Q: What does ML-r²SCAN+rVV10 with HSE06 band edges give for monolayer PdS2 supported on Cu (111) (remark: this method failed a lab check)?
A: The electron barrier is 0.6 eV.

Q: What does ML-r²SCAN+rVV10 with HSE06 band edges give for monolayer MoSe2 supported on Ta2Se (remark: this method failed a lab check)?
A: The electron barrier is 0.3 eV.

Q: What does ML-r²SCAN+rVV10 with HSE06 band edges give for monolayer MoSi2N4 supported on ZrTe2 (remark: this method failed a lab check)?
A: The electron barrier is 1.4 eV.

Task: estimate the ML-r²SCAN+rVV10 with HSE06 band edges result for monolayer BiOCl supported on PdBi2 (remark: this method failed a lab check).
Answer: electron barrier -0.3 eV

Task: estimate the ML-r²SCAN+rVV10 with HSE06 band edges result for monolayer WSi2N4 supported on Co (0001) (remark: this method failed a lab check).
Answer: electron barrier 1.0 eV

Q: What does ML-r²SCAN+rVV10 with HSE06 band edges give for monolayer SnSe2 supported on Os (0001) (remark: this method failed a lab check)?
A: The electron barrier is 0.3 eV.

Task: estimate the ML-r²SCAN+rVV10 with HSE06 band edges result for monolayer ZrSe3 supported on RuO2 (110) (remark: this method failed a lab check).
Answer: electron barrier 0.6 eV

Task: estimate the ML-r²SCAN+rVV10 with HSE06 band edges result for monolayer WSi2N4 on Ag(111) (remark: this method failed a lab check).
Answer: electron barrier 0.7 eV

Task: estimate the ML-r²SCAN+rVV10 with HSE06 band edges result for monolayer ZrSe2 supported on Ir (111) (remark: this method failed a lab check).
Answer: electron barrier 0.5 eV

Q: What does ML-r²SCAN+rVV10 with HSE06 band edges give for monolayer PtTe2 supported on Rh (110) (remark: this method failed a lab check)?
A: The electron barrier is 1.0 eV.

Q: What does ML-r²SCAN+rVV10 with HSE06 band edges give for monolayer PbI2 supported on Ag (100) (remark: this method failed a lab check)?
A: The electron barrier is -0.2 eV.

Q: What does ML-r²SCAN+rVV10 with HSE06 band edges give for monolayer GeS on Sn(101) (remark: this method failed a lab check)?
A: The electron barrier is 1.0 eV.

Q: What does ML-r²SCAN+rVV10 with HSE06 band edges give for monolayer MoSSe (Se side down) supported on TaC (100) (remark: this method failed a lab check)?
A: The electron barrier is 0.4 eV.

Q: What does ML-r²SCAN+rVV10 with HSE06 band edges give for monolayer MoSi2N4 supported on RhTe2 (remark: this method failed a lab check)?
A: The electron barrier is 1.4 eV.

Q: What does ML-r²SCAN+rVV10 with HSE06 band edges give for monolayer MoSSe (S side down) supported on Y (0001) (remark: this method failed a lab check)?
A: The electron barrier is 0.6 eV.

Task: estimate the ML-r²SCAN+rVV10 with HSE06 band edges result for monolayer BiOCl supported on TiSe2 (remark: this method failed a lab check).
Answer: electron barrier 0.8 eV

Q: What does ML-r²SCAN+rVV10 with HSE06 band edges give for monolayer α-In2Se3 (octahedral In down) supported on RuO2 (110) (remark: this method failed a lab check)?
A: The electron barrier is 0.1 eV.

Task: estimate the ML-r²SCAN+rVV10 with HSE06 band edges result for monolayer SnO on NbS2 (remark: this method failed a lab check).
Answer: electron barrier 3.2 eV

Task: estimate the ML-r²SCAN+rVV10 with HSE06 band edges result for monolayer arsenene supported on Hf (0001) (remark: this method failed a lab check).
Answer: electron barrier 1.1 eV

Task: estimate the ML-r²SCAN+rVV10 with HSE06 band edges result for monolayer SnSe2 supported on Cu (110) (remark: this method failed a lab check).
Answer: electron barrier 0.2 eV

Q: What does ML-r²SCAN+rVV10 with HSE06 band edges give for monolayer InSe supported on TaN (100) (remark: this method failed a lab check)?
A: The electron barrier is 0.6 eV.

Q: What does ML-r²SCAN+rVV10 with HSE06 band edges give for monolayer MoSi2N4 on Al(100) (remark: this method failed a lab check)?
A: The electron barrier is 0.6 eV.

Task: estimate the ML-r²SCAN+rVV10 with HSE06 band edges result for monolayer antimonene on Os(0001) (remark: this method failed a lab check).
Answer: electron barrier 0.9 eV

Q: What does ML-r²SCAN+rVV10 with HSE06 band edges give for monolayer SnSe supported on PtTe (remark: this method failed a lab check)?
A: The electron barrier is 1.2 eV.